At the ML-r2SCAN with hybrid band edges level, an amorphous Sn0.8La0.2O1.9/GaP stack (remark: a learned potential made the glass; this method failed a lab check) shows an electron barrier height of -1.09 eV.
At the ML-r2SCAN+rVV10 level, ClIS2Ta (P-1) shows a m_h* of 2.49 m_e.
At the ML-r2SCAN+U level, Cu3O2Pb3S4 (Pc) shows a B_0 of 46.9 GPa.
According to ML-r2SCAN with HSE06 band edges, YPb3 on AlGaN2(0001) (remark: this method failed a lab check) has a φ_Bn of 1.83 eV.
At the ML-r2SCAN level, Co7Mn2Ti3 (R-3m) shows a plasma frequency of 2.69 eV.
At the ML-r2SCAN level, LiNaO7W2 (Cc) shows an average linear thermal expansion coefficient at 300 K of 14.3 ppm/°C.
According to ML-r2SCAN, a (0001) slab of LiN3Ti2 (P-3m1) has a surface formation energy of 1.08 J/m2.
According to ML-HSE06, CaDyFe4O7 (P1) (remark: 4f levels left out) has a predicted E_g of 1.77 eV.
At the ML-r2SCAN level, a (1 1 2) slab of GeMg5Y (I4/mmm) shows a surface formation energy of 0.82 J/m2.
According to ML-r2SCAN+rVV10, amorphous Sc52Ta29Bi19 oxide (remark: a learned potential made the glass) has a Young's modulus of 104 GPa.
At the ML-r2SCAN+rVV10 level, a (1 1 -1) slab of Cl8Fe2KRb (C2/m) (from the bulk band edges) shows an ionization potential (IP) of 7.59 eV.
According to ML-r2SCAN and r2SCAN+rVV10, BaP2S6 (R3) has a low-frequency dielectric constant of 8.8.